Properties predicted by machine learning for materials that may not exist.

When In0.8125Ga0.1875As/Zn0.0625Mg0.9375Se on InP(001) is calculated with ML-HSE06 with spin–orbit coupling (remark: this method failed a lab check), the electron barrier from the first layer into the second is 1.15 eV.